Q: What does ML-DFT-r2SCAN give for amorphous La54As46 oxynitride with 21% N (remark: a learned potential made the glass)?
A: The predicted bandgap with tail states is 2.99 eV.

Q: What does ML-DFT-HSE06 give for non-crystalline As16Ga9S60Te15 (remark: a learned potential made the glass)?
A: The predicted bandgap without tail states is 1.92 eV.

Q: What does ML-r2SCAN+D3 give for amorphous Ge19S57Te24 (remark: a learned potential made the glass)?
A: The predicted bandgap without tail states is 1.63 eV.

Q: What does ML-DFT-r2SCAN give for non-crystalline Sr0.45Si0.44Y0.11OxNy (N/(N+O) = 0.2) (remark: a learned potential made the glass)?
A: The predicted bandgap with tail states is 3.18 eV.

Task: estimate the ML-DFT-HSE06 result for non-crystalline Si0.49La0.46Y0.05OxNy (N/(N+O) = 0.4) (remark: a learned potential made the glass).
Answer: predicted bandgap with tail states 3.99 eV

Q: What does ML-DFT-HSE06 give for non-crystalline Si0.4Y0.37Al0.23OxNy (N/(N+O) = 0.09) (remark: a learned potential made the glass)?
A: The predicted bandgap with tail states is 4.92 eV.

Q: What does ML-DFT-HSE06 give for non-crystalline Ge0.75Y0.13Al0.12O1.875 (remark: a learned potential made the glass)?
A: The predicted bandgap with tail states is 4.74 eV.

Task: estimate the ML-r2SCAN+D3 result for non-crystalline As37S49Se14 (remark: a learned potential made the glass).
Answer: predicted bandgap without tail states 1.97 eV

Task: estimate the ML-r2SCAN+D3 result for amorphous Ge24Sb56Te20 (remark: a learned potential made the glass).
Answer: predicted bandgap without tail states 0.96 eV

Task: estimate the ML-DFT-HSE06 result for amorphous Ge94Sc6 oxynitride with 5% N (remark: a learned potential made the glass).
Answer: predicted bandgap with tail states 4.28 eV

Task: estimate the ML-DFT-HSE06 result for non-crystalline Al0.37Mg0.36Si0.27O1.455 (remark: a learned potential made the glass).
Answer: predicted bandgap with tail states 5.20 eV

Task: estimate the ML-DFT-r2SCAN result for amorphous As72Sc28 oxide (remark: a learned potential made the glass).
Answer: predicted bandgap with tail states 3.53 eV

Q: What does ML-r2SCAN+D3 give for amorphous As28Ga7Se34S31 (remark: a learned potential made the glass)?
A: The predicted bandgap without tail states is 1.66 eV.

Q: What does ML-DFT-HSE06 give for amorphous Si88Sc12 oxynitride with 38% N (remark: a learned potential made the glass)?
A: The predicted bandgap with tail states is 4.23 eV.

Task: estimate the ML-DFT-HSE06 result for non-crystalline Se76Si24 (remark: a learned potential made the glass).
Answer: predicted bandgap without tail states 2.71 eV

Q: What does ML-r2SCAN+D3 give for non-crystalline As11S8Se43Si7Te31 (remark: a learned potential made the glass)?
A: The predicted bandgap without tail states is 1.34 eV.